## Nb5Mn4Au in C2, no. 5
ML-r²SCAN results
lowest plasmon: 15.4 eV

## MnCoOsGe in F-43m, no. 216
ML-r²SCAN results
lowest plasmon: 21.0 eV

## Sr2IrAuAl4 in Amm2, no. 38
ML-r²SCAN results
lowest plasmon: 13.1 eV

## Sc2NbRh9 in P4/mmm, no. 123
ML-r²SCAN results
lowest plasmon: 10.0 eV